Machine-learning estimates, not calculations

| compound | symmetry | case | theory | migration energy [eV] |
|---|---|---|---|---|
| AlAs | F-43m | Zr migration by the vacancy mechanism, zinc-blende, on Al's site, paired with a vacancy of Al, charge -2 | ML-estimated r2SCAN | 1.97 |